crystal, space group, system, theory, result
rhombohedral Li6Ni2ZnN3, R-3, -, ML-r²SCAN, spin polarization ratio at the Fermi energy (absolute value) 11.7 %
orthorhombic NaCd2InF8, Cmmm, -, ML-r2SCAN shifted to the HSE06 gap, 589 nm birefringence 0.027
triclinic C17H18N2OS, P-1, temp. 300 K, ML-r²SCAN, heat-carrier mean free path (median) 11.8 nm
orthorhombic C2H6ClN5, P212121, -, ML-r2SCAN+rVV10, electron DOS mass mde 7.8 m0
monoclinic NaTi2BrCl8, P21/m, -, ML-r2SCAN+U+rVV10 shifted to the HSE06 gap, ideal solar cell efficiency for a 0.5 μm thick absorber with direct absorption only 2.6 %
orthorhombic BiLa3Te4, Cmmm, -, ML-r2SCAN+rVV10, smallest intraband plasma frequency 2.74 eV
monoclinic ZnAlSbTe, Cc, temp. 300 K, ML-r²SCAN, tunnelling contribution as a percentage of thermal conductivity 0.6
orthorhombic Ba3HfF10, Cmcm, -, ML-r²SCAN, phonon zero-point energy EZP 42.7 meV atom⁻¹
monoclinic ZnB2O4, C2/c, temp. 300 K, ML-r²SCAN, median heat-carrier lifetime 3.27 ps
monoclinic NiIn4C2, P21/m, -, ML-r²SCAN, −ε1/ε2 at 633 nm 0.17
tetragonal La2Pd3AuSn4, P-4m2, -, ML-r²SCAN, "ħω_p (intraband, unscreened) 4.82 eV"
P4/mmm MnPt(110) on I4/m Nb5Se4(110), -, -, ML-r2SCAN+rVV10, shortest film–substrate distance 2.52 Å
monoclinic Cu2AgPd2Al2, C2/m, -, ML-r²SCAN, single-crystal elastic constant C44 63.9 GPa
La24V2O41, P222, -, ML-r²SCAN, effective mass of electrons along the crystallographic c axis 9.1 m0
BaGa2O4, P21/c, V on Ga's site, "ML-r2SCAN, against HSE06's band edges", depth of the defect's deepest level from the nearer band edge 1.90 eV
orthorhombic PdGeS, Pca21, -, ML-r²SCAN, mass density 6.78 g/cm^3
tetragonal ScPd2Al2, P4/nmm, -, ML-r²SCAN, absorptive part of the interband relative permittivity at 1.5 eV 18.0
orthorhombic IrPC, Pca21, -, ML-r²SCAN, ∂Eg/∂p -2 meV/GPa
monoclinic Ca2Ni3Ga4, C2/m, -, ML-r²SCAN, maximum ρλ over the transport axes 28.9 ×10⁻¹⁶ Ω m²
monoclinic CaHf8Mg3O20, P2/c, -, ML-r2SCAN + SOC, conduction band spin splitting parameter αc 0.0000 eV Å
Zr3Co3Al2, Pmmm, -, ML-r²SCAN, E_coh per atom 5.14 eV atom⁻¹
trigonal Ca4B2F3, P-3m1, -, ML-r2SCAN+rVV10, ratio of absorption cross-section to particle volume for a small sphere suspended in water at wavelengths of 700 to 1350 nm 10.4 μm²/μm³
tetragonal CsAu2Sc2, I4/mmm, -, ML-r²SCAN, ΔHf (incl. SOC) -0.56 eV atom⁻¹
Bi4NiOS6, Cm, -, ML-r²SCAN, vibrational contribution to the free energy at 200 K 4.1 meV atom⁻¹